# Values estimated by a neural network for known or invented materials (not first-principles results)

[ML-r2SCAN+rVV10] S41Si40As19 glass (remark: a learned potential made the glass): ρ = 2.52 g cm⁻³
[ML-r2SCAN] NaMg4P3 (space group R-3m): modulus of rigidity = 30.5 GPa